Properties predicted by machine learning for known or invented materials (not calculations).

| compound | symmetry | theory | 550 nm reflectance [%] |
|---|---|---|---|
| Sr₂La₈As | Amm2 | ML-r2SCAN | 62.4 |
| Tb₁₅Zn₉In₆Si₁₀ | Imm2 | ML-r2SCAN | 51.2 |
| Er₃Th₃Mn₂Si₁₀ | I4̄ | ML-r2SCAN | 51.2 |
| SrIr₂Zn₃ | Cmcm | ML-r2SCAN | 51.9 |
| Mg2YPt9 | P4/mmm | ML-r2SCAN | 60.1 |
| ScTi₆Rh₂ | C2/m | ML-r2SCAN | 56.6 |
| ScTi₆Sn₂As₅C₅ | P2₁/c | ML-r2SCAN | 47.5 |
| Ti₂NiGa | I4/mmm | ML-r2SCAN | 49.7 |
| Zr₁₂ScV₄Se | Pnma | ML-r2SCAN | 55.0 |
| SrLa3In2Ga2CuPd | Fm-3m | ML-r2SCAN | 57.5 |
| PaHfO₃ | Pnma | ML-r2SCAN | 31.4 |
| Ni5Zn | Cmmm | ML-r2SCAN | 66.5 |